Estimated by a model fitted to DFT

The 1NN complex of an extra N atom between lattice sites with La at a site normally held by Ga in wurtzite GaN in P63mc was studied in estimated HSE06, where its binding energy of the neutral pair equals 0.26 eV.
Within ML-HSE06, a vacancy left by a missing O atom directly beside the Ti-on-Be substitution in wurtzite BeO in P63mc is found to have a binding energy (positive if they attract) (Fermi level at mid-gap) of 2.1 eV.
The Be-on-W substitution as a nearest neighbour of Na on the W sublattice in 2H-WSe2 was studied in ML-predicted HSE06 (remark: shallow levels aren't counted), where its energy of the 0/-1 transition below the conduction band bottom equals 1.09 eV.
Within surrogate HSE06, the nearest-neighbour configuration of a single Hf vacancy and the Si_O substitutional defect in monoclinic HfO2 is found to have an energy gain upon Si_O(+6) + v_Hf(-2) → Si_O–v_Hf(+4) of 8 eV.